Within ML-RPBE, the In$_{6}$Sb$_{7}$ (01-15) surface (space group R-3m) is found to have a work function of 4.16 eV.

the Ba$_{2}$CrCu$_{4}$Mg$_{2}$Zn (112) surface (space group P4/nmm) was studied in ML-DFT (r2SCAN), where its work function equals 2.93 eV.

Within ML-DFT (r2SCAN), the Pt$_{3}$Zr (0001) surface (space group P6$_{3}$/mmc) is found to have a work function of 5.04 eV.

Within ML-DFT (r2SCAN), the (100) surface of SrLaTiO4 (space group I4mm) is found to have a work function of 2.19 eV.